Task: estimate the ML-HSE06+SOC result for In0.3125Ga0.6875As/AlAs on InP(001) (remark: this method failed a lab check).
Answer: conduction band lineup (AlAs measured from In$_{0.3125}$Ga$_{0.6875}$As) 0.58 eV

Task: estimate the ML-HSE06+SOC result for a GaSb$_{0.9375}$As$_{0.0625}$/AlSb heterostructure, (001) orientation, at the in-plane lattice constant of Si$_{0.34375}$Ge$_{0.65625}$ (remark: this method failed a lab check).
Answer: conduction band lineup (AlSb measured from GaAs$_{0.0625}$Sb$_{0.9375}$) -0.25 eV

Task: estimate the ML-HSE06+SOC result for an In$_{0.0625}$Al$_{0.125}$Ga$_{0.8125}$As$_{0.75}$P$_{0.25}$/Mg$_{0.875}$Hg$_{0.125}$S heterostructure, (110) orientation, at the in-plane lattice constant of ZnSe (remark: this method failed a lab check).
Answer: conduction band lineup (Hg$_{0.125}$Mg$_{0.875}$S measured from In$_{0.0625}$Al$_{0.125}$Ga$_{0.8125}$As$_{0.75}$P$_{0.25}$) -0.12 eV

Task: estimate the ML-HSE06+SOC result for a Cd$_{0.375}$Hg$_{0.625}$Te/MgTe heterostructure, (001) orientation, at the in-plane lattice constant of CdTe (remark: this method failed a lab check).
Answer: conduction band lineup (MgTe measured from Hg$_{0.625}$Cd$_{0.375}$Te) 1.72 eV

Task: estimate the ML-HSE06+SOC result for AlN/In0.3125Al0.4375Ga0.25N on ZnO(0001) (remark: this method failed a lab check).
Answer: conduction band lineup (In$_{0.3125}$Al$_{0.4375}$Ga$_{0.25}$N measured from AlN) -1.58 eV

Q: What does ML-HSE06+SOC give for In0.25Al0.75N/In0.25Al0.1875Ga0.5625N on AlN(10−10) (remark: this method failed a lab check)?
A: The conduction band lineup (In$_{0.25}$Al$_{0.1875}$Ga$_{0.5625}$N measured from In$_{0.25}$Al$_{0.75}$N) is -0.44 eV.

Task: estimate the ML-HSE06+SOC result for an InP$_{0.25}$As$_{0.75}$/InP heterostructure, (001) orientation, at the in-plane lattice constant of GaAs (remark: this method failed a lab check).
Answer: conduction band lineup (InP measured from InAs$_{0.75}$P$_{0.25}$) 0.35 eV

Task: estimate the ML-HSE06+SOC result for an Al$_{0.5}$Ga$_{0.5}$As$_{0.0625}$Sb$_{0.9375}$/GaSb heterostructure, (001) orientation, at the in-plane lattice constant of InP (remark: this method failed a lab check).
Answer: conduction band lineup (GaSb measured from Al$_{0.5}$Ga$_{0.5}$As$_{0.0625}$Sb$_{0.9375}$) -0.03 eV

Q: What does ML-HSE06+SOC give for CdS0.25Te0.75/Cd0.5Mg0.5Te on CdTe(001) (remark: this method failed a lab check)?
A: The conduction band lineup (Cd$_{0.5}$Mg$_{0.5}$Te measured from CdS$_{0.25}$Te$_{0.75}$) is 0.75 eV.

Q: What does ML-HSE06+SOC give for an AlP$_{0.125}$As$_{0.875}$/Ga$_{0.375}$Al$_{0.625}$As heterostructure, (001) orientation, at the in-plane lattice constant of InP (remark: this method failed a lab check)?
A: The conduction band lineup (Al$_{0.625}$Ga$_{0.375}$As measured from AlAs$_{0.875}$P$_{0.125}$) is 0.20 eV.

Task: estimate the ML-HSE06+SOC result for In0.5Ga0.5P/MgS on GaAs(001) (remark: this method failed a lab check).
Answer: conduction band lineup (MgS measured from In$_{0.5}$Ga$_{0.5}$P) 0.45 eV

Task: estimate the ML-HSE06+SOC result for an In$_{0.8125}$Ga$_{0.1875}$As$_{0.625}$Sb$_{0.375}$/GaSb$_{0.75}$P$_{0.25}$ heterostructure, (001) orientation, at the in-plane lattice constant of GaSb (remark: this method failed a lab check).
Answer: conduction band lineup (GaP$_{0.25}$Sb$_{0.75}$ measured from In$_{0.8125}$Ga$_{0.1875}$As$_{0.625}$Sb$_{0.375}$) 0.51 eV

Q: What does ML-HSE06+SOC give for InAs0.0625P0.9375/Al0.75Ga0.25As0.375Sb0.625 on In0.75Ga0.25As(001) (remark: this method failed a lab check)?
A: The conduction band lineup (Al$_{0.75}$Ga$_{0.25}$As$_{0.375}$Sb$_{0.625}$ measured from InAs$_{0.0625}$P$_{0.9375}$) is 0.80 eV.

Q: What does ML-HSE06+SOC give for Al0.625Ga0.375As0.875Sb0.125/Ge on InP(001) (remark: this method failed a lab check)?
A: The conduction band lineup (Ge measured from Al$_{0.625}$Ga$_{0.375}$As$_{0.875}$Sb$_{0.125}$) is -0.54 eV.

Task: estimate the ML-HSE06+SOC result for a Sn$_{0.125}$Ge$_{0.875}$/ZnSe heterostructure, (001) orientation, at the in-plane lattice constant of ZnSe (remark: this method failed a lab check).
Answer: conduction band lineup (ZnSe measured from Ge$_{0.875}$Sn$_{0.125}$) 0.21 eV

Task: estimate the ML-HSE06+SOC result for an Al$_{0.3125}$In$_{0.6875}$As/In$_{0.6875}$Al$_{0.25}$Ga$_{0.0625}$P$_{0.375}$Sb$_{0.625}$ heterostructure, (001) orientation, at the in-plane lattice constant of InP (remark: this method failed a lab check).
Answer: conduction band lineup (In$_{0.6875}$Al$_{0.25}$Ga$_{0.0625}$P$_{0.375}$Sb$_{0.625}$ measured from In$_{0.6875}$Al$_{0.3125}$As) 0.42 eV

Q: What does ML-HSE06+SOC give for an InAs/In$_{0.1875}$Al$_{0.8125}$As$_{0.9375}$Sb$_{0.0625}$ heterostructure, (001) orientation, at the in-plane lattice constant of InP (remark: this method failed a lab check)?
A: The conduction band lineup (In$_{0.1875}$Al$_{0.8125}$As$_{0.9375}$Sb$_{0.0625}$ measured from InAs) is 0.99 eV.

Task: estimate the ML-HSE06+SOC result for In0.1875Al0.0625Ga0.75As/In0.5Ga0.5P on GaAs(001) (remark: this method failed a lab check).
Answer: conduction band lineup (In$_{0.5}$Ga$_{0.5}$P measured from In$_{0.1875}$Al$_{0.0625}$Ga$_{0.75}$As) 0.30 eV

Task: estimate the ML-HSE06+SOC result for In0.875Ga0.125As/In0.0625Al0.75Ga0.1875As on GaSb(001) (remark: this method failed a lab check).
Answer: conduction band lineup (In$_{0.0625}$Al$_{0.75}$Ga$_{0.1875}$As measured from In$_{0.875}$Ga$_{0.125}$As) 0.86 eV

Task: estimate the ML-HSE06+SOC result for an In$_{0.6875}$Ga$_{0.3125}$As$_{0.8125}$P$_{0.1875}$/Ga$_{0.125}$In$_{0.875}$P heterostructure, (110) orientation, at the in-plane lattice constant of InP (remark: this method failed a lab check).
Answer: conduction band lineup (In$_{0.875}$Ga$_{0.125}$P measured from In$_{0.6875}$Ga$_{0.3125}$As$_{0.8125}$P$_{0.1875}$) 0.25 eV

Q: What does ML-HSE06+SOC give for a Cd$_{0.5625}$Zn$_{0.4375}$Se/MgS heterostructure, (001) orientation, at the in-plane lattice constant of InP (remark: this method failed a lab check)?
A: The conduction band lineup (MgS measured from Zn$_{0.4375}$Cd$_{0.5625}$Se) is 1.21 eV.

Q: What does ML-HSE06+SOC give for an Al$_{0.25}$In$_{0.75}$As/In$_{0.9375}$Al$_{0.0625}$As$_{0.9375}$Sb$_{0.0625}$ heterostructure, (110) orientation, at the in-plane lattice constant of GaP (remark: this method failed a lab check)?
A: The conduction band lineup (In$_{0.9375}$Al$_{0.0625}$As$_{0.9375}$Sb$_{0.0625}$ measured from In$_{0.75}$Al$_{0.25}$As) is -0.25 eV.

Task: estimate the ML-HSE06+SOC result for an InP/AlP$_{0.125}$As$_{0.875}$ heterostructure, (001) orientation, at the in-plane lattice constant of In$_{0.875}$Al$_{0.125}$As (remark: this method failed a lab check).
Answer: conduction band lineup (AlAs$_{0.875}$P$_{0.125}$ measured from InP) 0.28 eV

Q: What does ML-HSE06+SOC give for In0.375Ga0.625As/In0.1875Al0.8125As on InP(001) (remark: this method failed a lab check)?
A: The conduction band lineup (In$_{0.1875}$Al$_{0.8125}$As measured from In$_{0.375}$Ga$_{0.625}$As) is 0.76 eV.